Compound, Space group, Functional, High-frequency dielectric constant ε∞
tetragonal Li2MgSb6F26, "I4mm, no. 107", ML-PBEsol+U, 2.37
monoclinic Ag3Sc3HfS8, "C2/m, no. 12", ML-DFT-HSE06, 6.69
hexagonal GdNHBr, "P63mc, no. 186", ML-DFT-r2SCAN, 4.24
monoclinic Si2OS3, "Cm, no. 8", ML-r²SCAN and r²SCAN+rVV10, 3.49